Machine-learning estimates.

Within ML-r²SCAN with HSE06 band edges, Sr on Ag's site in CaAgP [P63/mmc] (in the growth that favours it most) (remark: further charges may be stable) is found to have a formation energy with Fermi level in mid gap of 2.1 eV. Within ML-r²SCAN with HSE06 band edges, the H(i) defect in MgTe2O5 [#60] (at the allowed chemical potentials that minimize its formation energy) (remark: further charges may be stable) is found to have a formation energy with Fermi level in mid gap of 1.1 eV. Within ML-r²SCAN with HSE06 band edges, the La(Ca) defect in Sr6CaHf(BO3)6 [#148] (at the allowed chemical potentials that minimize its formation energy) (remark: further charges may be stable) is found to have a formation energy with Fermi level in mid gap of -0.4 eV. Within ML-r²SCAN+rVV10 with HSE06 band edges, the Ga(Ag) defect in Ag2GaAlSe4 [#82] (at the allowed chemical potentials that minimize its formation energy) (remark: further charges may be stable) is found to have a formation energy with Fermi level in mid gap of 1.3 eV.